Approximate values: calculated results with some random noise added.

The short answer is that the approximate r²SCAN+rVV10 with HSE06 band edges conduction-band offset (BiOBr minus SnS2) for a bismuth oxybromide/tin disulfide heterobilayer is about 0.0 eV.
For C replacing Ge in layer 1 at an amorphous Ti0.50(Si,Ge)0.50 contact to Si0.5Ge0.5 (sample 13, site 3, nearest neighbours: 3 Ti, 1 Ge, 1 Si), the approximate HSE06 + SOC electron injection barrier shift is about 0.10 eV.
[approximate HSE06 hybrid DFT] The pair binding energy (energy released on pairing) for neutral pair from neutral constituents for the Si_C–B_C complex in diamond (carbon) is 0.77 eV.
According to approximate HSE06 hybrid DFT, the partition energy in Si0.5Ge0.5 relative to Si for Sn in place of Ge or Si at the interface of Si0.5Ge0.5 on Si(001) (1.69×10¹⁴ per cm²) (remark: the alloy is an ordered stand-in) equals about 0.0 eV.
With exchange and correlation described by approximate r²SCAN (VASP, relaxed), the segregation energy E_seg from the bulk for Al substituting for Si in plane 3 (site 1, 4 Si neighbors) at the a-Ti0.33Si0.67/Si interface, sample 2 is -0.36 eV.
Approximate r²SCAN+rVV10 with HSE06 band edges conduction-band offset (C minus BP) for carbon(110) (Fd-3m)/boron phosphide (110) (F-43m): about 3.1 eV.
The maximum E_saddle among steps that move the dopant that approximate r2SCAN meta-GGA assigns to As migration by the vacancy mechanism in Si (Fd-3m, diamond-cubic, on Si's site, paired with a vacancy of Si, charge 0, unpaired electrons: 1) is about 0.88 eV.
